Neural-network predictions for known or invented materials (not simulated directly).

Task: estimate the ML-r2SCAN with HSE06 band edges result for a Be vacancy defect (VBe) in Mg$_{3}$BeSe$_{4}$ [P$\bar{4}$3m] (in the growth environment that most promotes this defect) (remark: further charges may be stable).
Answer: E$_{form}$ (E$_{F}$ at midgap) 1.30 eV

Task: estimate the ML-r2SCAN+rVV10 result for Pm-3m ZrRh3(100) on Fm-3m LaTe(100) (remark: this method failed a lab check).
Answer: work of separation W$_{sep}$ 2.81 J/m^2

Q: What does ML-r2SCAN+rVV10 give for amorphous Si59P31Y10 oxide (remark: a learned potential made the glass)?
A: The density ρ is 2.58 g cm⁻³.

Task: estimate the ML-r2SCAN result for Ga$_{6}$AlSn [P$\bar{6}$].
Answer: estimated energy band gap 0.00 eV

Q: What does ML-r2SCAN+rVV10 give for amorphous Si$_{17.5}$Al$_{12.5}$B$_{11.7}$O$_{32}$N$_{26.2}$ (remark: a learned potential made the glass)?
A: The energy of formation from the elements is -2.02 eV/atom.

Task: estimate the ML-r2SCAN result for Y$_{6}$Nb$_{2}$V$_{2}$Ge$_{4}$C$_{3}$ [P$\bar{3}$m1] (remark: without LO-TO splitting).
Answer: highest Γ-point phonon frequency 707 1/cm

Q: What does ML-r2SCAN give for Pb3(PO4)2 [C2/c] (remark: without LO-TO splitting)?
A: The highest Γ-point phonon frequency is 1084 1/cm.

Task: estimate the ML-r2SCAN+rVV10 result for Cs$_{3}$Ce$_{2}$GeSe$_{6}$ [Amm2].
Answer: heat of formation -1.61 eV/atom

Q: What does ML-HSE06 give for a LiGaMo$_{2}$O$_{8}$(001) slab [P$\bar{1}$] (from the bulk band edges)?
A: The ionization energy is 9.26 eV.

Q: What does ML-r2SCAN and HSE06 give for Nd$_{4}$FeOTe$_{6}$ [P6$_{3}$mc]?
A: The high-frequency dielectric constant is 8.8.

Task: estimate the ML-r2SCAN result for Pb3ZnRhO6 [Pm-3m].
Answer: Drude plasma frequency 2.12 eV

Q: What does ML-r2SCAN on a learned potential's paths give for O migration by the vacancy mechanism in Bi2TeO6 [Aea2] (charge: -2, path: the easiest)?
A: The barrier height for migration is 0.58 eV.

Task: estimate the ML-r2SCAN+rVV10 with HSE06 band edges result for Ta(110) in contact with orthorhombic perovskite-type CaTiO$_{3}$(001).
Answer: Φ$_{Bn}$ -0.01 eV

Q: What does ML-r2SCAN give for ZrNbSi$_{3}$RuRh$_{8}$ [I$\bar{4}$m2]?
A: The electron-phonon resistivity at 300 K is 34.2 μΩ cm.

Task: estimate the ML model of a dielectric-dependent hybrid+SOC result for the LaAl$_{x}$Sc$_{1-x}$O$_{3}$ (x = 0.25)/SrHf$_{x}$Sn$_{1-x}$O$_{3}$ (x = 0.25) heterojunction on a (001) PbSnO$_{3}$ substrate (remark: this method failed a lab check).
Answer: band offset VBM(first layer) − VBM(second layer) 0.58 eV

Q: What does ML-r2SCAN give for Ca6In3Ga11Cu7 [R-3m]?
A: The estimated energy band gap is 0.00 eV.